Estimates from a network trained on simulations for possibly hypothetical materials:

ML-DFT-r2SCAN gives Ta12Cr5Cu5 (P-42m) a 66 component of the elastic stiffness tensor in Voigt notation of 73 GPa.

ML-r2SCAN+U shifted to the HSE06 gap gives Ca₇Hf₂Mn₆S₂₄Sr (P-3m1) an ideal solar conversion efficiency of a 0.5 micron thick PV cell without phonon-assisted absorption of 25 %.